Within ML-r2SCAN+rVV10, SiO₂ (01-11) (P3₂21) covered by Sb₂S₃ (100) (Pnma) (remark: this method failed a lab check) is found to have a work of separation of 0.63 J/m².
Within ML-r2SCAN+rVV10, Nb₃B₄ (001) (Immm) covered by VNi₃ (001) (I4/mmm) (remark: this method failed a lab check) is found to have a work of separation of 5.12 J/m².
V₂MoO₈ (010) (Cmm2) covered by Cr₂AlC (0001) (P6₃/mmc) was studied in ML-r2SCAN+rVV10 (remark: this method failed a lab check), where its work of separation equals 3.62 J/m².
Within ML-r2SCAN+rVV10, NdCuS₂ (001) (P2₁/c) covered by Mg₃Sb₂ (0001) (P-3m1) (remark: this method failed a lab check) is found to have a work of separation of 0.87 J/m².
Cu (111) (Fm-3m) covered by MoP (0001) (P-6m2), fit 3 was studied in ML-r2SCAN+rVV10 (remark: this method failed a lab check), where its work of separation equals 4.06 J/m².
R-3m PtCoO2(0001) on P-3m1 HfSe2(0001) was studied in ML-r2SCAN+rVV10 (remark: this method failed a lab check), where its work of separation equals 2.05 J/m².
Within ML-r2SCAN+rVV10, GaN (10-10) (P6₃mc) covered by Li₂AgSb (110) (F-43m) (remark: this method failed a lab check) is found to have a work of separation of 1.34 J/m².
Within ML-r2SCAN+rVV10, P42/nmc ZrO2(001) on Cmc21 Gd3GaO6(110) (remark: this method failed a lab check) is found to have a work of separation of 1.63 J/m².